Estimated by a model fitted to DFT

The Zn-on-Y substitution and a vacancy on the O sublattice side by side in bixbyite Y2O3 was studied in ML-estimated HSE06, where its charge-conserving binding energy for Zn_Y(0) + v_O(+2) → Zn_Y–v_O(+2) equals 1.21 eV. Zr migration by the interstitial mechanism in C [Fd-3m] (diamond-cubic, charge +2) was studied in estimated r2SCAN, where its diffusion barrier equals 2.81 eV. Within ML-estimated r2SCAN, H migration by the interstitial mechanism in BAs [F-43m] (zinc-blende, charge +1) is found to have a hopping barrier for long-range diffusion of 0.68 eV. Within surrogate HSE06, a complex of As on the O sublattice and the Li_i defect at nearest-neighbour separation in HfZrO4 [Pc] (an ordered alloy) is found to have a fixed-charge binding energy (q = +6) of -0.32 eV. The S_Si–V_Si complex in charge state 0 in 4H-SiC was studied in ML-predicted r2SCAN, where its kinetic barrier to long-range diffusion equals 5.19 eV. Within ML-HSE06, Re occupying one Ti site directly beside the N-on-O substitution in rutile TiO2 is found to have a binding energy (positive if they attract) (between neutral defects) of 1.97 eV. Diffusing Ga interstitials [-1] in wurtzite AlN was studied in estimated r2SCAN, where its migration barrier equals 1.31 eV. C on O's site next to Sr on Ga's site in β-Ga2O3 was studied in ML-predicted HSE06 (remark: shallow levels aren't counted), where its transition level above valence band (0/-1) equals 3.48 eV. Within ML-estimated r2SCAN, Mo migration by the interstitial mechanism in ZrO2 [P21/c] (monoclinic, charge +3) is found to have a rate-limiting migration barrier of 2.51 eV. Within ML-estimated HSE06, Mn on In's site next to P on O's site in bixbyite In2O3 is found to have a binding energy for all-neutral constituents of 0.89 eV. Within surrogate HSE06, a nearest-neighbor pair of a Cr atom at an interstitial site and W substituting for Hf in HfO2 [Pca21] (remark: shallow levels aren't counted) is found to have a -2/-3 thermodynamic level (from VBM) of 5.08 eV. Cu replacing a Sn atom next to Sb at a Sn site in alpha-SnO was studied in ML-predicted HSE06 (remark: shallow levels aren't counted), where its +1/0 ionization level above the VBM equals 0.07 eV. Within ML-HSE06, a single S atom replacing O and the Ag_Be substitutional defect on neighbouring sites in wurtzite BeO [P63mc] (remark: shallow levels aren't counted) is found to have an energy of the 0/-1 transition above the valence band top of 3.18 eV. Within ML-HSE06, Co interstitial with charge +2 in LaAlO3 (rhombohedral) is found to have a migration barrier of 2.15 eV. The 1NN complex of a single Na interstitial with the Ca_Si substitutional defect in α-quartz SiO2 was studied in ML-HSE06, where its pair binding energy for a Fermi level at mid-gap equals 2.64 eV. Within ML-estimated HSE06, Pt_int with charge 0 in LiTaO3 (rhombohedral) is found to have a migration energy of 1.31 eV. Within ML-predicted r2SCAN, Ta in interstitial configuration carrying total charge +2 in bulk 2H-WS2 is found to have an activation energy for migration of 1.69 eV. Within surrogate HSE06, a complex of a P atom occupying a Si site and a Co_i interstitial in silicon (remark: shallow levels aren't counted) is found to have a location of ε(+2/+1) above the valence band edge of 0.6 eV. The Ga_P-Sn_In pair in ZB InP was studied in ML-predicted HSE06 (remark: shallow levels aren't counted), where its transition level for 0/-1 relative to the VBM equals 0.81 eV. O on N's site next to interstitial Be in beta-Si3N4 [P63/m] was studied in estimated HSE06 (remark: shallow levels aren't counted), where its (-1/-3) level measured from the valence band maximum equals 5.19 eV. Hf on Cd's site next to Si on Cd's site in zinc-blende CdTe was studied in ML-HSE06 (remark: shallow levels aren't counted), where its charge transition level (+4/+2) below the conduction band minimum equals 0.81 eV. Within surrogate HSE06, interstitial Zr carrying total charge +4 in GaP [F-43m] (zinc-blende) is found to have a migration barrier of 2.37 eV. Within ML-predicted r2SCAN, As_Zn–V_Zn pair, q = -1 in zinc-blende ZnSe is found to have a kinetic barrier to long-range diffusion of 1.74 eV. Within ML-HSE06, Ca on Ga's site next to Y on Ga's site in wurtzite GaN is found to have a binding energy (positive if they attract) (Fermi level at the valence band's top) of 0.07 eV. Within ML-r2SCAN, interstitially diffusing Ti in the +3 charge state in wurtzite ZnO is found to have an energy barrier for diffusion (excluding formation) of 1.15 eV. Within surrogate HSE06, In at a site normally held by Sn in the first coordination shell of Mn on the Sn sublattice in rutile SnO2 [P42/mnm] (remark: shallow levels aren't counted) is found to have a thermodynamic charge transition level (0/-1) from the valence band of 1.53 eV. A vacancy of Se next to interstitial Cr in bulk 2H-WSe2 was studied in surrogate HSE06, where its complex binding energy, v_Se(-1) + Cr_i(+1) → v_Se–Cr_i(0) equals 2.08 eV. Within ML-r2SCAN, interstitial molybdenum diffusion in ZnS [F-43m] (zinc-blende, charge +1) is found to have a rate-limiting migration barrier of 1.01 eV. The nearest-neighbour configuration of Ta occupying one Ga site and F at a site normally held by As in cubic GaAs was studied in ML-estimated HSE06, where its energy gain upon F_As(-2) + Ta_Ga(0) → F_As–Ta_Ga(-2) equals 1.28 eV. Within ML-HSE06, a nearest-neighbor pair of zinc replacing a gallium atom and substitutional calcium on the indium sublattice in In0.5Ga0.5As, with In and Ga in alternate (001) planes (the real alloy is mostly random) (remark: shallow levels aren't counted) is found to have a transition level above valence band (0/-1) of 0.06 eV. Within ML-estimated r2SCAN, Ga_C with a neighbouring V_C in TaC [Fm-3m] (rock-salt) is found to have a migration enthalpy of 4.36 eV. Within ML-HSE06, the Cu interstitial in the first coordination shell of the F_i defect in θ-Al2O3 [C2/m] (remark: shallow levels aren't counted) is found to have a position of the +1/0 level above the VBM of 2.74 eV.